Note: every value here is a machine-learned estimate of the named method's result; none was calculated or measured. Some random noise has been added.

Checked the ML-predicted HSE06 defect-defect binding energy for Ti occupying one B site paired with Mn at an interstitial site at nearest-neighbour distance in BN (P63/mmc) (remark: all defects neutral) and got 1.73 eV.
We report the ML-predicted HSE06 pair binding energy (neutral charge states, negative if unbound) for a single Hf interstitial paired with one Ga atom in place of a host Zn atom at nearest-neighbour distance in zinc-blende ZnTe as 0.5 eV.
The entry for an interstitial Zr atom in the first coordination shell of Zr substituting for Zn in zinc-blende ZnS (remark: all defects neutral) records the ML-predicted HSE06 pairwise binding energy as 1.4 eV.
Next is the first-neighbour pair formed by the Li interstitial and one Se atom in place of a host N atom in wurtzite AlN, where ML-predicted HSE06 puts the defect binding energy (pair and separate parts all uncharged, positive means bound) at 0.1 eV.
The defect-pair binding energy obtained with ML-predicted HSE06 for the nearest-neighbour configuration of a single C interstitial and Te on the S sublattice in bulk 2H-WS2 (remark: all defects neutral) is -0.5 eV.
Question: For the nearest-neighbour pair of the Ta interstitial and one Zn atom in place of a host Y atom in Y2O3, what is the binding energy (drop in energy from two distant neutral defects to one neutral pair) in ML-predicted HSE06? Answer: about 6.17 eV.
For one Be atom in place of a host Cd atom and a vacancy on the Te sublattice side by side in zinc-blende CdTe, the ML-predicted HSE06 pair binding strength (energy by which the neutral pair lies below its separate neutral constituents) is about 0.1 eV.
ML-predicted HSE06 puts the binding energy for Ta at a site normally held by Zn with substitutional H on the O site as its nearest neighbour in ZnO (remark: all defects neutral) at 0.3 eV.
